Estimates for ideal, clean interfaces

When a P-3m1 ZrS2(0001)/R-3m GeSb2Te4(0001) stack is calculated with ML-estimated r²SCAN+rVV10, the work of separation is 0.27 J/m². We ran ML-estimated r²SCAN+rVV10 on F-43m TiNiSn(110) on Fd-3m ZnGa2O4(110) and found that its work of separation is 2.47 J/m². We ran ML-estimated r²SCAN+rVV10 on a Pnnm FeP2(010)/F-43m GaP(110) stack and found that its work of separation is 1.14 J/m². When a R3m NiS(02-21)/R-3m AgInO2(01-12) stack is calculated with ML-estimated r²SCAN+rVV10 (remark: this method failed a lab check: work of separation), the work of separation is 0.95 J/m². When a Pa-3 PdSb2(111)/P-6m2 WC(10-10) stack is calculated with ML-estimated r²SCAN+rVV10, the work of separation is 2.41 J/m². We ran ML-estimated r²SCAN+rVV10 on Fd-3m YIr2(111) on Fm-3m HfO2(111) (remark: this method failed a lab check: work of separation) and found that its work of separation is 1.89 J/m². When a Cm ScAl3N4(010) [wurtzite (11-20)]/P6_3/mmc ScAl3C3(0001) stack is calculated with ML-estimated r²SCAN+rVV10, the work of separation is 2.08 J/m². When P63/mmc Be(0001) on Cmc21 Cs2Se3(110) is calculated with ML-estimated r²SCAN+rVV10 (remark: this method failed a lab check: work of separation), the work of separation is 0.81 J/m². When an I4/mcm Ta2Si(211)/Pnma ThS2(100) stack is calculated with ML-estimated r²SCAN+rVV10 (remark: this method failed a lab check: work of separation), the work of separation is 1.83 J/m². When a Pm-3m RuAl(100)/P4/nmm LaCuOSe(100) stack is calculated with ML-estimated r²SCAN+rVV10 (remark: this method failed a lab check: work of separation), the work of separation is 2.4 J/m². We ran ML-estimated r²SCAN+rVV10 on the BaSO4(100)/Be(0001) interface (remark: this method failed a lab check: a work of adhesion's change between two substrates) and found that its work of separation is 0.54 J/m². We ran ML-estimated r²SCAN+rVV10 on a Cmcm Y3Ge4(001)/Pnma IrSi(011) stack and found that its work of separation is 2.78 J/m². When a Fm-3m K2SiF6(111)/Fd-3m MgAl2O4(111) stack is calculated with ML-estimated r²SCAN+rVV10, the work of separation is 1.31 J/m². We ran ML-estimated r²SCAN+rVV10 on a Fm-3m NiSi2(110)/P4_2/mnm GeO2(100) stack (remark: this method failed a lab check: work of separation) and found that its work of separation is 0.7 J/m². We ran ML-estimated r²SCAN+rVV10 on Pm-3m Sr3SnO(100) on P63/mmc NiSb(10-10) and found that its work of separation is 1.52 J/m². When a Fd-3m PrPt2(110)/Pa-3 CuS2(100) stack is calculated with ML-estimated r²SCAN+rVV10, the work of separation is 2.66 J/m².